Estimated by a model fitted to DFT

Crystal; System; Functional; Result
fluorite-type CoSi2; O substituting Si and migrating via a Si vacancy; ML-predicted r2SCAN; hopping barrier for long-range diffusion 2.01 eV
ZrO2; Al interstitial [+1], tetragonal; ML-estimated r2SCAN; migration barrier 1.74 eV